Machine-learning estimates, not calculations

## Pbcn Mo2C(010) on P-3m1 CaZn2P2(0001)
ML-r²SCAN+rVV10 results
remark: this method failed a lab check: work of separation
work of separation per unit area: 2.58 J m-2

## NbIr3(111) (Pm-3m)/HoTl(111) (Pm-3m) junction
ML-r²SCAN+rVV10 results
work of separation per unit area: 3.55 J m-2

## TaRu(110) (P4/mmm)/ThIr5(0001) (P6/mmm) junction
ML-r²SCAN+rVV10 results
work of separation per unit area: 6.02 J m-2

## Ni3Ge(111) (Pm-3m)/HfIr3(111) (Pm-3m) junction
ML-r²SCAN+rVV10 results
work of separation per unit area: 4.36 J m-2

## Co2Si(100) (Pnma)/TaO2(110) (P42/mnm) junction
ML-r²SCAN+rVV10 results
work of separation per unit area: 2.41 J m-2

## Pm-3m ZrRu(110) on Imma BaAg2(112)
ML-r²SCAN+rVV10 results
work of separation per unit area: 2.05 J m-2

## C(0001) (P63/mmc)/BaTe(100) (Fm-3m) junction
ML-r²SCAN+rVV10 results
remark: this method failed a lab check: work of separation
work of separation per unit area: 0.26 J m-2

## R-3m Y2C(0001) on Pm-3n Nb3Te(111)
ML-r²SCAN+rVV10 results
work of separation per unit area: 2.3 J m-2

## TiNiSn(110) (F-43m)/CuCrO2(1-102) (R-3m) junction
ML-r²SCAN+rVV10 results
work of separation per unit area: 1.79 J m-2

## TaRu(101) (P4/mmm)/MgTa2O6(100) (P42/mnm) junction
ML-r²SCAN+rVV10 results
remark: this method failed a lab check: work of separation
work of separation per unit area: 2.69 J m-2

## Sr2NI(11-20) (R-3m)/SbI3(10-11) (R-3) junction
ML-r²SCAN+rVV10 results
work of separation per unit area: 0.75 J m-2

## PtSi(100) (Pnma)/Re(10-10) (P63/mmc) junction
ML-r²SCAN+rVV10 results
work of separation per unit area: 3.87 J m-2

## Co(0001)/KBr(110) (rock salt type)
ML-r²SCAN+rVV10 results
remark: this method failed a lab check: a work of adhesion's change between two substrates
interface separation energy: 0.49 J m-2

## Ir2Si(010) (Pnma)/LiGa(110) (Fd-3m) junction
ML-r²SCAN+rVV10 results
work of separation per unit area: 3.19 J m-2

## V3Ge(100) (Pm-3n)/BaSb2O6(10-12) (P-31m) junction
ML-r²SCAN+rVV10 results
remark: this method failed a lab check: work of separation
work of separation per unit area: 2.53 J m-2

## Ibam Ti6Ge5(010) on F-43m GaP(110)
ML-r²SCAN+rVV10 results
remark: this method failed a lab check: work of separation
work of separation per unit area: 1.65 J m-2